ordered Cs<sub>2</sub>In<sub>0.5</sub>Al<sub>0.5</sub>Bi<sub>2</sub> in Pnma, temperature: 300 | ML-r2SCAN | mean lattice thermal conductivity with one isotope of each element at 300 K by the Boltzmann equation in r2SCAN: 0.253 W/(m K)
Ga<sub>2</sub>ThGd<sub>2</sub>Na<sub>2</sub>Se<sub>9</sub> in P-1 | ML-HSE06 | electronic permittivity: 5.91